Throughout this document, values are a machine-learned model's estimates of what the named functional would produce, not calculations or measurements. Some random noise has been added.

Method: ML-predicted HSE06; property: defect binding energy (pair and separate parts all uncharged, positive means bound); structure: a single Ag atom replacing Ge in the first coordination shell of one Ti atom in place of a host Ge atom in germanium; value: about 0.62 eV.
The ML-predicted HSE06 value of the neutral-pair binding energy (positive when the pair is more stable than its separate neutral parts) for the H_Ge substitutional defect next to Ta at an interstitial site in SiGe (F-43m) is 2.37 eV.
The neutral complex binding energy for the vanadium interstitial and the Pd_Ge substitutional defect in adjacent positions in the SiGe, ordered as zinc blende (the real alloy is random) lattice, according to ML-predicted HSE06, is 1.8 eV.
Applied to the nearest-neighbour configuration of one N atom in an interstitial position and Cr occupying one Si site in silicon, ML-predicted HSE06 gives the defect-pair binding energy (all species neutral, positive for attraction) as 2.0 eV.
ML-predicted HSE06 puts the defect-pair binding energy (all species neutral, positive for attraction) for the nearest-neighbour configuration of a single Na interstitial and the Ru interstitial in SiGe, ordered as zinc blende (the real alloy is random) at 1.14 eV.
The ML-predicted HSE06 number for the binding energy (neutral pair relative to its separate neutral parts, positive if bound) of As substituting for Si and the Ca_Ge substitutional defect side by side in SiGe, ordered as zinc blende (the real alloy is random) is 1.9 eV.
For reference, the ML-predicted HSE06 neutral-interstitial binding energy for Ti at an interstitial site held at a vacant site bordered by two Zn in substitutional positions in Ge (Fd-3m) is 2.0 eV.
ML-predicted HSE06 puts the pair dissociation energy (energy needed to split the neutral pair into isolated neutral defects) for Ba substituting for Ge as a nearest neighbour of the P-on-Ge substitution in germanium at 1.7 eV.
Evaluating the pair binding energy for the As_Si substitutional defect paired with Br substituting for Ge at nearest-neighbour distance in SiGe, ordered as zinc blende (the real alloy is random) (remark: all defects neutral) with ML-predicted HSE06 gives about 1.80 eV.
In the ML-predicted HSE06 description of the Hf-on-Si substitution adjacent to the Nb-on-Si substitution in SiGe, ordered as zinc blende (the real alloy is random) (remark: all defects neutral), the pair binding energy is 0.4 eV.
Applied to substitutional Ag on the Si site with Hf at an interstitial site as its nearest neighbour in Si, ML-predicted HSE06 gives the pair stabilization energy (energy saved by combining two neutral defects into a neutral complex) as 2.15 eV.
For H occupying one Si site with N at a site normally held by Si as its nearest neighbour in SiGe, ordered as zinc blende (the real alloy is random), we find the ML-predicted HSE06 complex binding energy (sum of the two neutral formation energies minus that of the neutral pair) to be 1.17 eV.
In the case of one Co atom in an interstitial position adjacent to substitutional Be on the Si site in Si (Fd-3m), the complex binding energy (sum of the two neutral formation energies minus that of the neutral pair) from ML-predicted HSE06 is about 2.2 eV.
